Machine-learning estimates, not calculations

| formula | method | remark | ideal work of separation (W_sep) [J m⁻²] |
|---|---|---|---|
| perovskite CaSnO₃ (100) grown on Na₃OCl (110) | ML-r2SCAN+rVV10 | - | 1.18 |
| Fm-3m Cu(100) on Fd-3m ZrW2(110) | ML-r2SCAN+rVV10 | - | 4.02 |
| P63/mmc AlTi4N3(0001) on P21/c Ca3WO6(001) | ML-r2SCAN+rVV10 | this method failed a lab check: work of separation | 2.55 |
| F-43m NbFeSb(100) on Pnnm CaCl2(010) | ML-r2SCAN+rVV10 | - | 0.75 |
| SrMg (110) grown on Fe₃Al₂Si₄ (010) | ML-r2SCAN+rVV10 | - | 2.2 |
| Cu (100) grown on HgCdTe₂ (001) [zincblende (100)] | ML-r2SCAN+rVV10 | this method failed a lab check: work of separation | 1.18 |
| HfSi₂ (010) grown on YCu₅ (0001) | ML-r2SCAN+rVV10 | - | 3.48 |
| P42/n Nb3Si(100) on I-42m Cu2ZnGeS4(001) | ML-r2SCAN+rVV10 | this method failed a lab check: work of separation | 2.46 |
| Fd-3m YPt2(100) on Pm-3m ScPt3(100) | ML-r2SCAN+rVV10 | - | 3.68 |
| Rb₂TeCl₆ (100) grown on TeO₃ (01-12) | ML-r2SCAN+rVV10 | - | 0.46 |
| Hf (10-11) grown on CoF₂ (101) | ML-r2SCAN+rVV10 | this method failed a lab check: work of separation | 3.08 |
| CuFeO₂ (01-12) grown on CuRhO₂ (10-11) | ML-r2SCAN+rVV10 | - | 2.2 |